Estimates from a network trained on simulations for materials that may not exist (not first-principles results):

Calculations on the (20-1) surface of monoclinic In2W6Ta6Mg4C9 in C2/m with an ML model of the study of adsorption in HSE06 (starting from r2SCAN's structures) yield a HSE06 adsorption energy of C of 2.85 eV.

With ML-RPBE, we obtain for the (010) surface of MnPt2Ga2 in Pmmn a DFT-RPBE adsorption energy E_ads of C of 3.34 eV.

With an ML model of the study of adsorption in HSE06+D4 (starting from r2SCAN+U's structures), we obtain for the (100) surface of tetragonal MgGd2La2CaSi2O12 in I41/acd a ΔE_ads(CO) at the HSE06-D4 level of -0.77 eV.

With ML-RPBE, we obtain for the (0001) surface of rhombohedral Zr2Si (zirconium silicide) in R-3m a DFT-RPBE adsorption energy E_ads of C of 0.92 eV.

With ML-RPBE, we obtain for the (001) surface of tetragonal CaOs7Si3 (calcium osmium silicide) in P4/nmm a DFT-RPBE adsorption energy E_ads of H of -0.24 eV.

Calculations on the (10-10) surface of hexagonal Nb2PdN (niobium palladium nitride) in P63/mmc with an ML model of the study of adsorption in HSE06+D4 (starting from r2SCAN's structures) yield a HSE06+D4 adsorption energy of hydrogen of -1.05 eV.

With ML-RPBE, we obtain for the (100) surface of monoclinic Sr5Ca2Ni3Ge9 (strontium calcium nickel germanide) in P21 a RPBE-calculated adsorption energy E_ads for CO of -1.11 eV.

With ML-BEEF-vdW, on RPBE's structures, we obtain for the (001) surface of tetragonal SmSi2Sn2 in I4/mmm an OH adsorption energy (BEEF-vdW) of -0.09 eV.

Calculations on the (010) surface of CrMg2InLu4O16 in P2/c with ML-r²SCAN yield a *CO adsorption energy ΔE from r2SCAN of -1.13 eV.

Calculations on the (001) surface of orthorhombic SrYRh6B4 (strontium yttrium rhodium boride) in Pmmm with an ML model of the study of adsorption in HSE06+D4 (starting from r2SCAN's structures) yield a HSE06+D4 adsorption energy of oxygen of -1.34 eV.

With ML-r²SCAN, we obtain for the (11-21) surface of hexagonal AuIrSi (gold iridium silicide) in P-62m a hydrogen adsorption energy calculated with the r²SCAN functional of -0.71 eV.

Calculations on the (11-20) surface of BeTe in P63mc with ML-r²SCAN yield an oxygen adsorption energy calculated with the r²SCAN functional of 0.38 eV.

Calculations on the (001) surface of monoclinic Tm19S24 (thulium sulfide) in C2/m with ML-RPBE yield a RPBE-calculated adsorption energy E_ads for OOH of 2.11 eV.

With ML-RPBE, we obtain for the (111) surface of tetragonal Co3Be6Ti4Y2Si4 in P42/n a DFT-RPBE adsorption energy E_ads of N of -2.07 eV.

With an ML model of the study of adsorption in HSE06+D4 (starting from r2SCAN's structures), we obtain for the (01-18) surface of rhombohedral Y3Zn3C2 (yttrium zinc carbide) in R-3m a HSE06+D4 adsorption energy of hydrogen of -1.10 eV.

Calculations on the (10-16) surface of hexagonal NiRu2SnSb2 (nickel ruthenium tin antimonide) in P63/mmc with ML-RPBE yield a RPBE-calculated adsorption energy E_ads for CO of -1.78 eV.

Calculations on the (0001) surface of hexagonal Lu4Te5 (lutetium telluride) in P63/mmc with ML-RPBE yield a RPBE-calculated adsorption energy E_ads for OH of -1.91 eV.

With ML-r²SCAN, we obtain for the (130) surface of tetragonal Y5GaS4 (yttrium gallium sulfide) in I4/m a hydrogen adsorption energy calculated with the r²SCAN functional of -0.14 eV.

With ML-BEEF-vdW, on RPBE's structures, we obtain for the (001) surface of Sc6Co2Sn in Immm a CO adsorption energy (BEEF-vdW) of -2.82 eV.

With ML-RPBE, we obtain for the (111) surface of Sr2NiPtAl4 in Amm2 a DFT-RPBE adsorption energy E_ads of O of -1.97 eV.

Calculations on the (110) surface of orthorhombic RhNi2 intermetallic in Immm with ML-BEEF-vdW, on RPBE's structures yield a BEEF-vdW oxygen adsorption energy E_ads of 0.30 eV.

Calculations on the (0001) surface of trigonal Zn2Nb2S (zinc niobium sulfide) in P-3m1 with ML-RPBE yield a RPBE-calculated adsorption energy E_ads for CH3 of 0.73 eV.

With ML-RPBE, we obtain for the (0001) surface of hexagonal Co3Ni2ZnGe3 (cobalt nickel zinc germanide) in P63/mmc a DFT-RPBE adsorption energy E_ads of H of -0.27 eV.

With ML-BEEF-vdW, on RPBE's structures, we obtain for the (201) surface of BaAu3GaAl in Cmcm a BEEF-vdW hydrogen adsorption energy E_ads of -0.08 eV.